Estimates, from a fitted model

Columns: ML-estimated bulk modulus [GPa]; ML-estimated fusion temperature [K]; ML-estimated heat conductivity [W/(m K)]; ML-estimated tensile modulus [GPa]
V<sub>2</sub>InN | 160, 1700, 16.9, 190
CrB<sub>2</sub>N<sub>2</sub> | 200, 1900, 28.4, 370
NH<sub>4</sub>SeH | 13, 450, 1.91, 19
Na6F4S | 41, 1200, 3.32, 62
ZrWFe | 190, 2100, 15.4, 190
AgIn(GeO<sub>3</sub>)<sub>2</sub> | 110, 1400, 3.51, 110
MnClF | 48, 1100, 2.47, 52
InEuTaH<sub>3</sub>O<sub>7</sub> | 100, 1400, 2.65, 140
Rb<sub>2</sub>Sn<sub>2</sub>H<sub>4</sub>S<sub>4</sub>O<sub>15</sub> | 23, 770, 1.48, 37
Li<sub>0.6</sub>Tl<sub>0.4</sub>Br<sub>3.1</sub> (P6<sub>3</sub>/mcm, hexagonal) | 12, 420, 0.459, 14
TmBr<sub>3</sub> | 17, 1200, 1.31, 23
Ca<sub>9</sub>H<sub>2</sub>P<sub>4</sub>O<sub>20</sub> | 90, 1800, 2.20, 100
Zn(HSe)<sub>2</sub> | 20, 660, 2.81, 26
Ba<sub>2</sub>CaCu<sub>2</sub>(BiO<sub>4</sub>)<sub>2</sub> | 65, 1400, 1.59, 100
TiTaFe (Im-3m) | 190, 1800, 16.8, 200
ZnCr2C | 170, 1500, 12.5, 230
Hf<sub>3</sub>GeC<sub>2</sub> | 200, 2900, 28.4, 300
KNa3S2 | 28, 1200, 3.63, 40
Mg<sub>0.18</sub>Zn<sub>2.82</sub>N<sub>2</sub> | 140, 1500, 5.7, 160
GdY2Hf2VO11 | 150, 2100, 1.71, 190
HfFe3 | 160, 1900, 17.3, 200
Zr<sub>2</sub>MnGe<sub>2</sub>Ru | 160, 1900, 4.92, 210
CaMg(TiO<sub>3</sub>)<sub>2</sub> (R-3, rhombohedral) | 150, 2000, 3.61, 220
TiN<sub>0.6825</sub>C<sub>0.2275</sub> | 280, 3200, 44.8, 460